Values estimated by a neural network for known or invented materials:

ML-r2SCAN+rVV10 with HSE06 band edges gives Se on Sb's site in Ba2SrSb4 (space group Fdd2) (remark: further charges may be stable) a donor level (0/+1) above Ev of 0.45 eV.
ML-r2SCAN+rVV10 gives orthorhombic AsNa₃O₂S₂ (space group Fmm2) an estimated band gap of 3.05 eV.